Zn3(AsO4)2 (R3) was studied in ML-r²SCAN, where its lattice vibrational free energy at 100 K equals 67.9 meV atom⁻¹.